Estimated by a model fitted to DFT

| formula | symmetry | system | theory | result |
|---|---|---|---|---|
| monoclinic HfO<sub>2</sub> | #14 | beryllium–tellurium complex (Be<sub>Hf</sub>–Te<sub>O</sub>) | surrogate HSE | E<sub>b</sub> (positive if bound) for Be<sub>Hf</sub><sup>×</sup> + Te<sub>O</sub><sup>••</sup> ⇌ (Be<sub>Hf</sub>–Te<sub>O</sub>)<sup>••</sup> 5.52 eV |
| cubic CSi | #216 | phosphorus interstitial migration, 3C, singly negative | ML-estimated r²SCAN | migration barrier 1.61 eV |